Output of a DFT surrogate for possibly hypothetical materials (not simulated directly).

compound & symmetry & system & functional & result \\
\hline
Eu2MgGe2O7 & P-421m, #113 & evaluated at temperature T = 300 K & ML-DFT-r2SCAN & lattice contribution to thermal conductivity in the isotopically pure limit 1.44 W m⁻¹ K⁻¹ \\
BaIn2Se4 & P4/nbm & at 300 K & ML-r2SCAN+rVV10 & lattice contribution to thermal conductivity in the isotopically pure limit 2.15 W m⁻¹ K⁻¹ \\
MgPNS2 & P-3 & at 300 K & ML-r2SCAN+rVV10 & lattice contribution to thermal conductivity in the isotopically pure limit 7.9 W m⁻¹ K⁻¹ \\
Ac2O2S & P-3m1, #164 & - & ML-DFT-r2SCAN & Tr(κL)/3 of the isotopically pure material at 300 K (BTE, r2SCAN functional) 10.6 W m⁻¹ K⁻¹ \\
Li2MgGeO4 (lithium magnesium germanate) & Pmn21, #31 & evaluated at temperature T = 300 K & ML-DFT-r2SCAN & lattice contribution to thermal conductivity in the isotopically pure limit 19.2 W m⁻¹ K⁻¹ \\
Ag2AsSbS4 & P1, #1 & evaluated at temperature T = 300 K & ML-r2SCAN+rVV10 & lattice contribution to thermal conductivity in the isotopically pure limit 0.58 W m⁻¹ K⁻¹ \\
YAl(BO3)2 & R-3 & - & ML-DFT-r2SCAN & Tr(κL)/3 of the isotopically pure material at 300 K (BTE, r2SCAN functional) 11.8 W m⁻¹ K⁻¹ \\
ZnSnP2 (zinc tin phosphide) & I-42d, #122 & - & ML-r2SCAN+rVV10 & Tr(κL)/3 of the isotopically pure material at 300 K (BTE, r2SCAN functional) 45 W m⁻¹ K⁻¹ \\
Cs2Na9Mg6Fe3H29 & Pbam, #55 & evaluated at temperature T = 300 K & ML-DFT-r2SCAN & lattice contribution to thermal conductivity in the isotopically pure limit 2.61 W m⁻¹ K⁻¹ \\
Zn2PtO4 & I-42d, #122 & evaluated at temperature T = 300 K & ML-DFT-r2SCAN & lattice contribution to thermal conductivity in the isotopically pure limit 17.4 W m⁻¹ K⁻¹ \\
Ta2Pt3Se8 & Pbam, #55 & - & ML-DFT-r2SCAN & Tr(κL)/3 of the isotopically pure material at 300 K (BTE, r2SCAN functional) 8.4 W m⁻¹ K⁻¹ \\
SmHf2ScNb2O12 & P-1 & temperature: 300 & ML-DFT-r2SCAN & Tr(κL)/3 of the isotopically pure material at 300 K (BTE, r2SCAN functional) 2.58 W m⁻¹ K⁻¹ \\
LiNpN2 & I41/amd, #141 & evaluated at temperature T = 300 K & ML-DFT-r2SCAN & lattice contribution to thermal conductivity in the isotopically pure limit 8.1 W m⁻¹ K⁻¹ \\
Ba7Zr2Nb4O21 & R-3m, #166 & evaluated at temperature T = 300 K & ML-DFT-r2SCAN & lattice contribution to thermal conductivity in the isotopically pure limit 2.56 W m⁻¹ K⁻¹ \\
MgSiN2 (magnesium silicon nitride) & I-42d, #122 & temperature: 300 & ML-r2SCAN+rVV10 & Tr(κL)/3 of the isotopically pure material at 300 K (BTE, r2SCAN functional) 72 W m⁻¹ K⁻¹ \\
In10GaSb7Te7 & P2/c, #13 & temperature: 300 & ML-DFT-r2SCAN & Tr(κL)/3 of the isotopically pure material at 300 K (BTE, r2SCAN functional) 2.18 W m⁻¹ K⁻¹ \\